crystal & space group & functional & resistivity times mean free path along worst axis [×10⁻¹⁶ Ω m²] \\
\hline
Hf₄AlN₂Bi & #187 & ML-r²SCAN & 38.4 \\
ZrMg₄ & #87 & ML-r²SCAN & 24.2 \\
Mg₂₁Zn₃GaCu₉Ni₁₄ & #44 & ML-r²SCAN & 17.4 \\
NbCu₃Al₂ & #65 & ML-r²SCAN & 19.6 \\